Estimates for ideal, clean interfaces

{"compound": "HoTe(100) on TiRe(100)", "method": "ML-r2SCAN+rVV10", "work of separation [J/m²]": 2.9}
{"compound": "Ag(100) on tetragonal ZrO₂(100)", "method": "ML-r2SCAN+rVV10", "remark": "this method failed a lab check: work of separation", "work of separation [J/m²]": 0.9}
{"compound": "TaGe₂(101̄0) on HoRh(100)", "method": "ML-r2SCAN+rVV10", "work of separation [J/m²]": 3.9}
{"compound": "Pd(111) on FeSn(0001)", "method": "ML-r2SCAN+rVV10", "work of separation [J/m²]": 4.3}
{"compound": "Fe(110) on monoclinic BiVO₄(010)", "method": "ML-r2SCAN+rVV10", "remark": "this method failed a lab check: work of separation", "work of separation [J/m²]": 1.8}
{"compound": "Fm-3m Rb2Te(110) on Imma SiB3(010)", "method": "ML-r2SCAN+rVV10", "work of separation [J/m²]": 1.2}
{"compound": "YSb(100) on PbBr₂(100)", "method": "ML-r2SCAN+rVV10", "remark": "this method failed a lab check: work of separation", "work of separation [J/m²]": 0.7}
{"compound": "CoPt(101) on cubic BN(110)", "method": "ML-r2SCAN+rVV10", "remark": "this method failed a lab check: work of separation", "work of separation [J/m²]": 1.5}
{"compound": "Ru(0001) on GdNbO₄(010)", "method": "ML-r2SCAN+rVV10", "remark": "this method failed a lab check: work of separation", "work of separation [J/m²]": 1.1}
{"compound": "Sc(0001)/berlinite-type GaPO₄(011̄2) interface", "method": "ML-r2SCAN+rVV10", "remark": "this method failed a lab check: a work of adhesion's change between two substrates", "work of separation [J/m²]": 2.9}
{"compound": "Cd(0001) on IrGe(011)", "method": "ML-r2SCAN+rVV10", "work of separation [J/m²]": 1.6}
{"compound": "K(111) on PtS₂(0001)", "method": "ML-r2SCAN+rVV10", "remark": "this method failed a lab check: work of separation", "work of separation [J/m²]": 1}